Estimated by a model fitted to DFT

| crystal | space group | case | functional | remark | result |
|---|---|---|---|---|---|
| cubic yttrium sesquioxide | Ia-3, #206 | Al substitutional on Y adjacent to the vanadium interstitial | estimated HSE06 hybrid DFT | shallow levels aren't counted | (+/0) donor level above the valence band 4.48 eV |
| bulk 2H-MoS2 | - | H interstitial carrying total charge +1 | surrogate r2SCAN | - | kinetic barrier to long-range diffusion 0.37 eV |
| bixbyite In2O3 | - | Ga replacing an In atom paired with a missing In atom | ML-HSE06 | - | binding energy (positive if they attract) (Ga_In(0) + v_In(0) → Ga_In–v_In(0)) 0.35 eV |
| bulk hexagonal BN | - | Sn at a site normally held by B as a nearest neighbour of Sn occupying one B site | ML-predicted HSE06 | - | binding energy of the complex formed via Sn_B(-1) + Sn_B(-1) → Sn_B–Sn_B(-2) -0.22 eV |
| HfSiO4 | I41/amd | Fe occupying one Si site adjacent to H at an interstitial site | estimated HSE06 | shallow levels aren't counted | location of ε(-1/-3) above the valence band edge 5.83 eV |
| wurtzite ZnO | P63mc | Hf on Zn's site next to Nb on Zn's site | surrogate HSE06 | - | energy lowering upon pairing, Hf_Zn(+2) + Nb_Zn(+2) → Hf_Zn–Nb_Zn(+4) -1.64 eV |
| wurtzite AlN | - | arsenic in place of one nitrogen atom paired with a tantalum atom occupying an aluminum site | estimated HSE06 | - | binding energy of the -1 complex 0.95 eV |
| tungstenite (WS2) | P63/mmc | Be at a site normally held by W immediately neighbouring one N atom in place of a host S atom | ML-HSE06 | - | defect-pair binding energy for Be_W(0) + N_S(0) → Be_W–N_S(0) 0.19 eV |
| diamond cubic Si | Fd-3m | single Zn atom replacing Si paired with interstitial Be at nearest-neighbour distance | estimated HSE06 | shallow levels aren't counted | +1/0 charge-state transition energy above the VBM 0.06 eV |
| wurtzite GaN | P63mc | Zn on the Ga site beside Si substituting for N | surrogate HSE06 | shallow levels aren't counted | position of the -1/-2 level above the VBM 2.43 eV |
| Ni | Fm-3m | Pt_Ni–V_Ni pair, fcc | surrogate r2SCAN | - | hopping barrier for long-range diffusion 1.42 eV |
| monoclinic Ga2O3 | - | Ag on Ga's site next to interstitial O | surrogate HSE06 | shallow levels aren't counted | -1/-2 ionization level above the VBM 2.51 eV |
| diamond-cubic Ge | Fd-3m | carbon substituting for germanium next to a tellurium atom occupying a germanium site | ML-HSE06 | shallow levels aren't counted | distance of the +1/0 level below the conduction band 0.25 eV |
| polar orthorhombic HfO2 | - | complex of an oxygen vacancy and an iron atom at an interstitial site | estimated HSE06 | shallow levels aren't counted | +3/+2 thermodynamic level below the CBM 3.35 eV |
| alpha-Al2O3 | - | Si_Al-Li_i complex | ML-predicted HSE06 | shallow levels aren't counted | (0/-2) level measured from the valence band maximum 7.3 eV |
| zinc-blende SiGe | F-43m | Sb at a Si site next to interstitial Ni, an ordered alloy | surrogate HSE06 | - | energy lowering upon pairing, Sb_Si(+1) + Ni_i(0) → Sb_Si–Ni_i(+1) 0 eV |
| baddeleyite (ZrO2) | - | C on Zr's site next to Ge on Zr's site | ML-estimated HSE06 | shallow levels aren't counted | transition level above valence band (+1/0) 0.9 eV |
| SiC | - | interstitial Ta atoms carrying total charge +2, 4H | estimated r2SCAN | - | migration enthalpy 2.3 eV |
| GaAs | F-43m | Ga-site Sr with an adjacent Ga vacancy with charge -4, zinc-blende | estimated r2SCAN | - | energy barrier for diffusion (excluding formation) 2.38 eV |
| α-quartz SiO2 | - | Ag-on-Si substitution as a nearest neighbour of substitutional Y on the Si site | surrogate HSE06 | shallow levels aren't counted | +1/0 level, VBM-referenced 1.11 eV |
| zinc-blende CdTe | - | Na on the Cd site beside Ge in place of one Cd atom | surrogate HSE06 | - | fixed-charge binding energy (q = -1) 0.16 eV |
| InGaZnO4 | P2/m | extra, interstitial lithium atom beside interstitial iron, an ordered alloy | ML-HSE06 | - | binding energy (positive if they attract) (Fermi level at mid-gap) -0.37 eV |
| rhombohedral LaAlO3 | - | Mg_La substitution next to Si at an O site | ML-estimated HSE06 | - | binding energy (positive if they attract) (Mg_La(-1) + Si_O(0) → Mg_La–Si_O(-1)) 0.97 eV |
| HfZrO4 | Pc | interstitial Mn atom and Cu at a site normally held by Zr on neighbouring sites, an ordered alloy | surrogate HSE06 | shallow levels aren't counted | +2/+1 ionization level above the VBM 1.78 eV |